Q: What does ML-r²SCAN+rVV10 give for C7H5NdO7S (P-1)?
A: The directionally averaged lattice thermal conductivity κ_l at 300 K for a monoisotopic composition (Peierls–Boltzmann equation, r2SCAN) is 1.92 W m-1 K-1.

Q: What does ML-r²SCAN+rVV10 with HSE06 band edges give for hafnium oxide (010) [Pbca] grown on hafnium germanate (112) [I41/a], coincidence cell 2?
A: The ΔE_v (HfO2 relative to HfGeO4) is -0.18 eV.

Q: What does ML-r²SCAN+rVV10 give for orthorhombic MgCdW3Se12 (Pbcm)?
A: The bulk modulus is 34.2 GPa.

Q: What does ML-r²SCAN+rVV10 with HSE06 band edges give for P-3m1 AgScSe2(10-12) on Fm-3m KBr(110)?
A: The ΔE_v (AgScSe2 relative to KBr) is 2.65 eV.

Task: estimate the ML model of an optimally tuned hybrid with spin-orbit coupling result for hexagonal Ba(SH)Cl (P63mc).
Answer: predicted band gap E_g 6.60 eV

Task: estimate the ML-r²SCAN+rVV10 result for the corundum-structured alumina(01−12)/yttrium(0001) interface (remark: this method failed a lab check).
Answer: work of separation 2.00 J m⁻²

Task: estimate the ML-r2SCAN result for Na4Ag2O (P4mm).
Answer: bulk modulus 31.0 GPa

Q: What does ML-r²SCAN+rVV10 with HSE06 band edges give for 1L-α-In2Se3 (octahedral indium down) on a gold(110) electrode (remark: this method failed a lab check)?
A: The E_c − E_F at the interface is -0.49 eV.